| compound | space group | case | theory | remark | result |
|---|---|---|---|---|---|
| amorphous SiO2/HfO2 interface modified by a layer of samarium oxide | - | - | ML-r²SCAN | a learned potential made the glass; this method failed a lab check; the HfO2 is largely crystalline | ΔVth -0.492 V |
| Ba4 Cu2 La3 P6 Sb1 | P1 | - | ML-r²SCAN | - | predicted bandgap 0.41 eV |
| AlGaN2(10-10) with a TaC overlayer | - | - | ML-r²SCAN with HSE06 band edges | this method failed a lab check | barrier height ΦBn 1.46 eV |
| Hf5HgPbN3 | P3m1 | - | ML-GGA-PBEsol | - | modulus of rigidity 84 GPa |
| Br9 Rb3 Rh2(010) | Pc | - | ML-r²SCAN+rVV10 | - | specific surface energy 0.23 J m-2 |
| a-Te34As33Si18Sb15 | - | - | ML-HSE | a learned potential made the glass | predicted gap without tail states 1.49 eV |
| La1 Ni1 Rh2 Si1 | P2/c | - | ML-r²SCAN | - | modulus of rigidity 44.0 GPa |
| Bi5 Na1 O14 W2(11-22) | P-3 | - | ML-r²SCAN+rVV10 | - | ionization potential (IP) 6.19 eV |
| Sb2S3(100) [Pnma]/MoTe2(0001) [P63/mmc] interface, coincidence cell 2 | - | - | ML-r²SCAN+rVV10 with HSE06 band edges | - | VBO (Sb2S3 − MoTe2) -0.58 eV |
| Bi1 C2 Cs1 O6 | P21 | - | ML-r²SCAN+rVV10 | - | effective mass of electrons 2.41 m_0 |
| SrHfO3 | Pnma | O vacancy, in the growth that favours it most | ML-r²SCAN with HSE06 band edges | further charges may be stable | defect formation enthalpy with the Fermi energy at midgap -1.09 eV |
| Ga1 Pd1 Sn2(111) | P4/mmm | - | ML-r²SCAN | - | Ead of H using r²SCAN 0.24 eV |